Predictions of a model fitted to DFT for known or invented materials (not first-principles results).

1. GeTe2 in I-42d, no. 122: ML-r²SCAN estimated band gap 0.49 eV
2. monolayer WS2 on Mo(110): ML-r2SCAN+rVV10 unrelaxed work of separation 1.61 J/m²
3. ThRh intermetallic in Pm-3m, no. 221, (110) facet: ML-r²SCAN adsorption energy of S by r2SCAN -2.96 eV
4. Mg5Te4I in I4/m, no. 87: ML-r2SCAN+rVV10, from the Fermi surface mean plasma frequency 3.30 eV